Learned estimates of DFT results for real and hypothetical materials (not first-principles results)

[ML-r²SCAN] InGa₂N₃ (Cmc2₁): reflectance below the gap = 0.180
[ML-r²SCAN] CrO3 (Cmcm): electron Frohlich coupling = 2.41